Calculated results with some random noise added

compound	space group	case	method	remark	result
bixbyite In2O3	Ia-3	complex of interstitial F and a F_i interstitial	approximate HSE06	F_i–F_i can rearrange into a lower defect; F_i can rearrange into a lower defect	binding energy evaluated at mid-gap -0.32 eV
bixbyite Y2O3	-	complex of Ca replacing an Y atom and Zr on the Y site	approximate HSE06	-	binding energy of the pair in charge state -1 0.13 eV
baddeleyite-type HfO2	-	La on Hf's site next to N on O's site	approximate HSE06	-	binding energy of the complex formed via La_Hf(-1) + N_O(-1) → La_Hf–N_O(-2) -0.54 eV
β-Ga2O3	C2/m	single Ti atom replacing Ga adjacent to interstitial H	approximate HSE06	-	equilibrium binding energy at the host's own trapped hole's level -0.38 eV
wurtzite AlN	P63mc	substitutional Zr on the Al sublattice beside Zr on the Al site	approximate HSE06	-	binding energy (positive if they attract) (Zr_Al(0) + Zr_Al(0) → Zr_Al–Zr_Al(0)) 0.98 eV
bulk 2H-MoS2	-	C_S-Cl_S pair	approximate HSE06	-	energy released by the reaction C_S(-1) + Cl_S(+1) → C_S–Cl_S(0) 0.6 eV
cuprite Cu2O	-	Mg on the Cu sublattice as a nearest neighbour of a vacancy on the Cu sublattice	approximate HSE06	the host may rearrange around v_Cu(0)	binding energy (positive if they attract) (between neutral defects) 3.67 eV
4H-SiC	P63mc	nearest-neighbour pair of a single Ge atom replacing Si and a single S atom replacing C	approximate HSE06	-	binding energy (positive if they attract) (between neutral defects) -0.14 eV
InGaZnO4	P2/m	nearest-neighbour pair of F on the O sublattice and the Sn-on-Ga substitution, an ordered alloy	approximate HSE06	-	complex binding energy with E_F at the valence band's top -0.97 eV
zinc-blende ZnS	-	Al on Zn's site next to a vacancy of S	approximate HSE06	-	neutral complex dissociation energy 0.97 eV
α-Al2O3	-	1NN complex of substitutional C on the O site with C on the O sublattice	approximate HSE06	C_O–C_O(+4) may not be converged; the host may rearrange around C_O–C_O(+4); a level of C_O–C_O may be missing	binding energy (attraction positive) for C_O(+2) + C_O(+2) → C_O–C_O(+4) 3.48 eV
zinc-blende ZnSe	-	Zn monovacancy with a vacancy on the Se sublattice as its nearest neighbour	approximate HSE06	-	binding energy of the pair in charge state +1 1.25 eV
germanium	-	S on Ge's site next to Sb on Ge's site	approximate HSE06	-	binding energy when E_F lies at mid-gap 0.57 eV
2H-WS2	P63/mmc	Nb_W-V_S pair	approximate HSE06	-	binding energy for all-neutral constituents -0.02 eV
monoclinic ZrO2	P21/c	La on the Zr sublattice immediately neighbouring substitutional Ti on the Zr site	approximate HSE06	-	fixed-charge binding energy for La_Zr(-1) + Ti_Zr(-1) → La_Zr–Ti_Zr(-2) 0.19 eV
zinc-blende InP	-	Mg in place of one In atom paired with a vacant In site	approximate HSE06	Mg_In–v_In(0) can rearrange into a lower defect; the host may rearrange around Mg_In–v_In(0); Mg_In–v_In can rearrange into a lower defect; v_In can rearrange into a lower defect	equilibrium binding energy at mid-gap 1.14 eV
silicon	-	Sn on the Si sublattice and C on the Si sublattice on neighbouring sites	approximate HSE06	-	binding energy in the neutral charge state 0.61 eV
Hf0.5Zr0.5O2 in hafnia's polar orthorhombic form, with Hf and Zr in alternate (001) planes	-	nearest-neighbor pair of a hydrogen atom at an interstitial site and a missing zirconium atom	approximate HSE06	v_Zr–H_i(-5) may not be converged; v_Zr can rearrange into a lower defect	binding energy (positive if they attract) (v_Zr(-4) + H_i(-1) → v_Zr–H_i(-5)) 0.05 eV
diamond	-	B_C-Mg_C complex	approximate HSE06	-	binding energy, neutral complex from neutral partners 3.3 eV
beta-Si3N4	P63/m	Ge substituting for Si adjacent to Si substituting for N	approximate HSE06	Ge_Si–Si_N(+1) can rearrange into a lower defect; the host may rearrange around Ge_Si–Si_N(+1); Ge_Si–Si_N can rearrange into a lower defect	binding energy (positive if they attract) (Ge_Si(0) + Si_N(+1) → Ge_Si–Si_N(+1)) 0.47 eV
zinc-blende ZnTe	-	interstitial H atom adjacent to Cl at a site normally held by Te	approximate HSE06	-	complex binding energy for total charge +2 -0.14 eV
rutile TiO2	P42/mnm	interstitial H next to interstitial H	approximate HSE06	sensitive to the host's soft mode	Fermi-level-dependent binding energy at mid-gap 0.34 eV
h-BN	P63/mmc	Mg_B-N_B complex	approximate HSE06	-	binding energy for all-neutral constituents 1.88 eV
rutile GeO2	P42/mnm	As on Ge's site next to N on O's site	approximate HSE06	-	pair binding energy at total charge +1 -0.06 eV